Calculated results with some random noise added

Compound  Space group  System  Method  Remark  Charge-neutral pair binding energy [eV]
zinc-blende SiGe  F-43m  first-neighbour pair formed by As at a site normally held by Si and an interstitial H atom, an ordered alloy  approximate HSE06  As_Si–H_i(0) can rearrange into a lower defect; As_Si–H_i can rearrange into a lower defect  1.55